Estimates only: a machine-learned model predicted what each named method would give, and no value below is a calculation or measurement. Some random noise has been added.

Checked the ML-estimated HSE06 cumulative binding energy for a cluster of two Si and two Ga substituted next to a vacancy in germanium (remark: all defects neutral) and got about 0.9 eV.
For the Pd_i defect next to Re at a site normally held by Si in SiGe, the neutral binding energy (referenced to the two isolated neutral defects, positive if pairing is favoured) expected from ML-estimated HSE06 is 1.39 eV.
With the ML-estimated HSE06 functional, the interstitial binding energy (relative to the existing neutral cluster and a distant neutral interstitial, positive if bound) for one W atom in an interstitial position trapped by a dopant-vacancy complex of composition B4V in Si works out to 4.20 eV.
For reference, the ML-estimated HSE06 neutral complex binding energy for the first-neighbour pair formed by Zr substituting for Si and one Li atom in an interstitial position in SiGe, ordered as zinc blende (the real alloy is random) is 0.8 eV.
The ML-estimated HSE06 result for the pair binding strength (energy by which the neutral pair lies below its separate neutral constituents) of the nearest-neighbour configuration of Hf on the Ge sublattice and Zn at an interstitial site in SiGe is 1.29 eV.
Applied to the Co_Si substitutional defect and the C interstitial side by side in silicon, ML-estimated HSE06 gives the pair dissociation energy (energy needed to split the neutral pair into isolated neutral defects) as 2.00 eV.
If you need the neutral-pair binding energy for Ba substituting for Ge immediately neighbouring Li at a site normally held by Ge in SiGe (F-43m), ML-estimated HSE06 gives about 1.78 eV.
The entry for Al on the Ge sublattice with an interstitial Pd atom as its nearest neighbour in SiGe, ordered as zinc blende (the real alloy is random) (remark: all defects neutral) records the ML-estimated HSE06 defect-pair binding energy as 1.2 eV.
Question: For the 1NN complex of an interstitial C atom with Hf on the Si sublattice in SiGe, ordered as zinc blende (the real alloy is random), what is the neutral-pair binding energy (positive when the pair is more stable than its separate neutral parts) in ML-estimated HSE06? Answer: about 1.8 eV.
Modelling the first-neighbour pair formed by Al at an interstitial site and a single Ga atom replacing Ge in germanium with ML-estimated HSE06, one finds that the complex binding energy (sum of the two neutral formation energies minus that of the neutral pair) is 1.6 eV.
ML-estimated HSE06 | the first-neighbour pair formed by substitutional Se and Ge occupying one Si site in silicon | binding energy (neutral pair relative to its separate neutral parts, positive if bound) | 0.32 eV
ML-estimated HSE06 predicts the binding energy (separated minus paired, all defects neutral) for substitutional Nb and the W interstitial on neighbouring sites in Ge to be about 1.7 eV.
What does ML-estimated HSE06 give for the neutral complex binding energy of a defect pair in SiGe, ordered as zinc blende (the real alloy is random) with the vanadium interstitial next to an interstitial N atom? 2.3 eV.
The ML-estimated HSE06 number for the total vacancy-dopant binding energy of the P2B2V complex in Ge (Fd-3m) (remark: all defects neutral) is 3.13 eV.
ML-estimated HSE06 sequential binding energy (energy with which the preformed neutral cluster holds one further neutral interstitial) for the N4V cluster in Ge (Fd-3m) with a single Na interstitial attached: 3.0 eV.
The ML-estimated HSE06 data give the complex binding energy (sum of the two neutral formation energies minus that of the neutral pair) for one Pd atom in an interstitial position as a nearest neighbour of one B atom in an interstitial position in germanium as about 1.6 eV.
